Learned estimates of DFT results for possibly hypothetical materials.

| compound | space group | theory | saturation magnetisation μ_0M_s [T] |
|---|---|---|---|
| C₂₂H₃₂Br₂NiO₁₀ | P1, #1 | ML-r2SCAN+rVV10 | 0.038 |
| Pa2Ni3Co | Pmna | ML-r2SCAN | 0.027 |
| FePa₂S₃ | Cc, #9 | ML-r2SCAN | 0.042 |
| C₂₆Cl₂F₂₄MoN₈O₁₀Se₂ | P1̄, #2 | ML-r2SCAN+rVV10 | 0.022 |